# A fitted model's guesses

We ran ML-DFT (r2SCAN) on a (100)-oriented surface of NbCo2B (space group P2_1/c) and found that its workfunction is 4.4 eV.
We ran ML-r2SCAN+rVV10 on Ti12MoN10 (space group C2/c) and found that its rigidity modulus is 157 GPa.
We ran ML-r2SCAN+rVV10 on a (103)-oriented surface of Cu4TiS4 (space group I-42m) and found that its surface energy σ is 0.8 J/m2.
When amorphous Ge11Te43Se46 is calculated with ML-r2SCAN with HSE06's shift (remark: a learned potential made the glass; this method failed a lab check), the predicted Tauc gap is 0.9 eV.
We ran ML-r2SCAN+rVV10 on Nb0.73B0.27O2.23 glass (remark: a learned potential made the glass) and found that its energy of formation ΔEf is -2.7 eV atom⁻¹.
We ran ML-DFT (r2SCAN) on a (110)-oriented surface of Gd3InO6 (space group Cmc2_1) (from the bulk band edges) and found that its ionisation energy is 5.5 eV.
We ran ML-r2SCAN+rVV10 with HSE06 band edges on antimonene monolayer/nickel disilicide (110) (remark: this method failed a lab check) and found that its Schottky barrier to the conduction band is 0.8 eV.
When the strontium hafnate–Sr0.5Ba0.5ZrO3 heterointerface on a (001) Ba0.5Pb0.5Sn0.5Ti0.5O3 substrate is calculated with an ML model of a dielectric-dependent hybrid with spin–orbit coupling (remark: this method failed a lab check), the electron barrier from SrHfO3 into Ba0.5Sr0.5ZrO3 is -0.8 eV.
When MgGa2Te2Se2 (space group C2) is calculated with ML-r2SCAN+rVV10, the rigidity modulus is 19 GPa.
We ran ML-r2SCAN+rVV10 on Ti-terminated lead titanate (100) with a CuPd(110) overlayer (remark: this method failed a lab check) and found that its work of interfacial separation per unit area is 1.4 J/m2.
We ran ML-DFT (r2SCAN) on a solid solution of yttrium in silver at a temperature of 900 K and found that its grain-boundary segregation free energy ΔG_seg is -0.4 eV.
When CaLuGaO4 (space group I4mm) is calculated with ML-DFT (r2SCAN), the optical dielectric constant calculated with r2SCAN is 4.0.
We ran ML-r2SCAN+rVV10 with HSE06 band edges on monolayer h-BN on ZrSiTe (remark: this method failed a lab check) and found that its Schottky barrier to the conduction band is 3.7 eV.
We ran ML-r2SCAN+rVV10 with HSE06 band edges on monolayer GeS on ZrN(100) (remark: this method failed a lab check) and found that its Schottky barrier to the conduction band is 0.4 eV.
We ran ML-r2SCAN+rVV10 on gallium telluride monolayer/gallium(010) and found that its unrelaxed work of adhesion is 0.4 J/m2.
We ran ML-HSE06 with spin–orbit coupling on the Ge0.875Si0.125–GaSb0.6875As0.3125 heterointerface on a (001) Ge substrate (remark: this method failed a lab check) and found that its hole barrier from Si0.125Ge0.875 into GaAs0.3125Sb0.6875 is -0.3 eV.